Within ML-r²SCAN+U, Ga3CrO6 (space group Pc, no. 7) is found to have an effective mass of holes of 7.8 m_e.

C8H18N2O4 (space group C2/m, no. 12) was studied in ML-r²SCAN+rVV10, where its effective mass of holes equals 6.5 m_e.

Rb15Ge3I16F3 (space group Cm, no. 8) was studied in ML-r²SCAN+rVV10, where its effective mass of holes equals 6.2 m_e.

NaGaSi2O6 clinopyroxene was studied in ML-r²SCAN+rVV10, where its effective mass of holes equals 4.1 m_e.

CaZnO2 (space group Pna2_1, no. 33) was studied in ML-r2SCAN, where its effective mass of holes equals 3.6 m_e.

Ba2YAlS5 (space group Cmc21) was studied in ML-r²SCAN+rVV10, where its effective mass of holes equals 1.49 m_e.

HNaS2O7 (space group P-1) was studied in ML-r2SCAN, where its effective mass of holes equals 17.4 m_e.

cadmium(II) chloride (CdCl2) (space group I4_132, no. 214) was studied in ML-r²SCAN+rVV10, where its effective mass of holes equals 3.3 m_e.

Within ML-r²SCAN+rVV10, PtSiS4 (space group P2_1, no. 4) is found to have an effective mass of holes of 1.48 m_e.

calcium tetrafluoroberyllate (CaBeF4) (space group I4_1/amd, no. 141) was studied in ML-r2SCAN, where its effective mass of holes equals 6.9 m_e.

NaCd2MnBr8 (space group P-1) was studied in ML-r²SCAN+U+rVV10, where its effective mass of holes equals 2.95 m_e.

C12H12LaN2O8 (space group P2_1/c, no. 14) was studied in ML-r²SCAN+rVV10, where its effective mass of holes equals 14.7 m_e.

Within ML-r²SCAN+rVV10, Tl2GeS3 (space group C2/m, no. 12) is found to have an effective mass of holes of 0.77 m_e.

CaMgOsO6 (space group P312) was studied in ML-r²SCAN+U, where its effective mass of holes equals 5.3 m_e.

CaSi(SO4)3 (space group R3c, no. 161) was studied in ML-r2SCAN, where its effective mass of holes equals 9.3 m_e.

Within ML-r²SCAN+rVV10, SrCa2ZnSe4 (space group Cmcm) is found to have an effective mass of holes of 0.81 m_e.